The gadolinium–manganese anti-site defect pair in SrGdMnGaO6 in P2_1 (charge: 0) was studied in ML-r²SCAN+U, where its E_f (close antisite pair) equals 3.49 eV.

Within ML-r2SCAN, a dilute Si impurity in indium in I4/mmm is found to have a heat of solution with respect to the pure elemental solute of 1.24 eV.

Within ML-r²SCAN+rVV10 with HSE06 band edges, a tetragonal CuGaSe2(110)/rhombohedral RbTmS2(10-11) heterostructure, fit 2 (remark: 4f levels left out) is found to have a valence band lineup (CuGaSe2 measured from RbTmS2) of 0.87 eV.

Ca2Pd3MnAs4 in P-4m2 was studied in ML-r2SCAN, where its intraband plasma frequency equals 3.27 eV.

Ca2NdTaO6 in Pc (temperature: 300) was studied in ML-r2SCAN, where its isotopically pure average lattice thermal conductivity at 300 K (r2SCAN, BTE) equals 1.79 W/m-K.

C8H5NO in P2_1/c was studied in ML-r²SCAN+rVV10, where its me* equals 4.4 mₑ.

amorphous Fe37Ni36Y27 was studied in ML-r2SCAN (remark: a learned potential made the glass; the modulus is about 15% above a fully relaxed glass's), where its Young's modulus E equals 78 GPa.

LaPrS3 in Pnma was studied in ML-HSE06, where its electronic contribution to the dielectric constant equals 6.74.

Within ML-r²SCAN, quasi-harmonic to first order, Zr2Ta3Si4 in P2_1/c is found to have a mean linear thermal expansion coefficient at 300 K from r2SCAN of 6.5 ppm/K.

Ho4Sb3Se in Cmmm was studied in ML-r2SCAN, where its shear elastic modulus equals 45.0 GPa.

Within ML-HSE06, InAlHfO5 in P-1 is found to have an electronic contribution to the dielectric constant of 3.66.

Mg2Be7CdS10 in Pm was studied in ML-r²SCAN+rVV10, where its predicted bandgap equals 3.43 eV.

A silicon substitutional on phosphorus (Si_P) in ordered In0.5Al0.5P in P3m1 was studied in ML-r²SCAN with HSE06 band edges (remark: further charges may be stable), where its acceptor ionization energy (1-/0) equals 0.39 eV.

a-HfO2 with a Rh3Ni overlayer was studied in ML-r2SCAN (remark: a learned potential made the glass), where its unrelaxed work of separation equals 1.79 J m⁻².

Within ML-HSE06 with spin–orbit coupling, In0.5Al0.5As0.625Sb0.375/Al0.625Ga0.375As0.5625Sb0.4375 on InAs(001) (remark: this method failed a lab check) is found to have a valence band lineup (In0.5Al0.5As0.625Sb0.375 measured from Al0.625Ga0.375As0.5625Sb0.4375) of -0.10 eV.

Na2V3O8 in P4bm was studied in ML-r²SCAN+U+rVV10 (remark: without LO-TO splitting), where its highest optical phonon frequency at Γ equals 1019 cm-1.

TaNi3/SiGe(100) was studied in ML-r2SCAN, where its interface energy per unit area equals 0.51 J m⁻².

Within ML-r²SCAN+rVV10 with HSE06 band edges, a matlockite-type NdOCl(001)/tetragonal Ca4As2O(001) heterostructure (remark: 4f levels left out) is found to have a valence band lineup (NdOCl measured from Ca4As2O) of -3.98 eV.

Ba32Co9Cu4Pt3 in P3m1 was studied in ML-r²SCAN+rVV10, where its predicted bandgap equals 0.00 eV.

Y16Bi15CuO48 in P1 was studied in ML-r2SCAN, where its low-frequency dielectric constant equals 24.2.

GdCu3Mn4Se12 in Im-3 was studied in ML-r2SCAN, where its ΔHf equals -0.68 eV atom⁻¹.

Cr5B2 in Pmmn was studied in ML-PBEsol with spin–orbit coupling, where its electron-phonon resistivity at 300 K equals 82 micro-ohm cm.

Ba5Ni2Sb in I4/mcm was studied in ML-r²SCAN+rVV10, where its K0 equals 22.7 GPa.

a film of cubic ScAl3(110) on orthorhombic In4Se3(010) was studied in ML-r²SCAN+rVV10 with HSE06 band edges (remark: this method failed a lab check), where its n-type barrier height equals 0.05 eV.